ML estimates for materials that may not exist (not simulated directly).

[ML-DFT-r2SCAN] LiZn(CO3)(OH) (Pc): square of the largest thickness-shear coupling factor k = 8.3 %
[ML-DFT-r2SCAN] GeNiZr (F-43m, No. 216): square of the largest thickness-shear coupling factor k = 0.4 %
[ML-DFT-r2SCAN] Cu3Ga3Se8W (P-4, No. 81): square of the largest thickness-shear coupling factor k = 0.1 %
[ML-DFT-r2SCAN] Ga14AlCrO24 (P1): square of the largest thickness-shear coupling factor k = 0.3 %
[ML-r2SCAN+rVV10 and HSE06] Ba2CoO2Te2Zn (P3m1, No. 156): square of the largest thickness-shear coupling factor k = 2.0 %
[ML-DFT-r2SCAN] Na2Ba3Ta2O9 (R32): square of the largest thickness-shear coupling factor k = 0.6 %
[ML-DFT-r2SCAN] O3PY (R3m, No. 160): square of the largest thickness-shear coupling factor k = 7.6 %
[ML-DFT-r2SCAN] CdMn2S3 (Cc): square of the largest thickness-shear coupling factor k = 2.3 %